| formula | symmetry | system | method | remark | result |
|---|---|---|---|---|---|
| ScCo₂B₂C(212) | Pmn2₁ | - | ML-r2SCAN | - | E_surf 2.18 J m-2 |
| copper lutetium oxide (CuLuO₂) | P6₃/mmc | copper self-interstitial (Cuᵢ), growth conditions giving the lowest defect formation energy | ML-r2SCAN with HSE06 band edges | further charges may be stable | formation energy ΔEf with the Fermi level at the center of the bandgap 2.20 eV |
| silicon strontium oxide glass (Sr/(Si+Sr) = 0.32) | - | - | ML-r2SCAN+rVV10 | a learned potential made the glass | Young's modulus (Y) 62 GPa |
| lanthanum tantalum germanium oxide glass (Ta/(La+Ta+Ge) = 0.34, Ge/(La+Ta+Ge) = 0.17) | - | - | ML-r2SCAN+rVV10 | a learned potential made the glass | formation energy relative to the pure elements -3.23 eV/atom |
| 1L GeSe supported on NbN (100) | - | - | ML-r2SCAN+rVV10 | - | ideal work of separation (unrelaxed) 1.57 J m-2 |
| thallium strontium oxide (Tl₄SrO₃) | R3̄m | carriers: both | ML-HSE06 with spin-orbit coupling where it matters | - | me* 0.32 m0 |
| SrZrO3/LaGa0.25Y0.75O3 on CaSn0.25Ti0.75O3(001) | - | - | an ML model of a dielectric-dependent hybrid with spin–orbit coupling | this method failed a lab check | conduction-band edge of LaGa₀.₂₅Y₀.₇₅O₃ above that of SrZrO₃ 1.19 eV |
| strontium yttrium tantalum oxide (Sr₂YTaO₆) | P2₁/c | substitutional carbon on the oxygen site (CO) | ML-r2SCAN with HSE06 band edges | further charges may be stable | (+/0) charge transition level above the VBM 3.17 eV |
| film of TiW (100) [bcc (100)] on LaTaO₄ (100) | - | - | ML-r2SCAN+rVV10 with HSE06 band edges | this method failed a lab check | n-type barrier height 0.36 eV |
| Na2WO6 | P42/mnm | (110) surface | an ML model of the study of adsorption in HSE06 (starting from r2SCAN's structures) | - | Ead of S using HSE06 0.43 eV |
| silicon yttrium tantalum aluminum oxide glass (Y/(Si+Y+Ta+Al) = 0.26, Ta/(Si+Y+Ta+Al) = 0.22, Al/(Si+Y+Ta+Al) = 0.13) | - | - | ML-HSE06 | a learned potential made the glass | predicted gap with tail states 5.24 eV |
| Ca2SnGeSe4 | R-3m | - | ML-HSE06 | - | predicted band-gap energy 1.47 eV |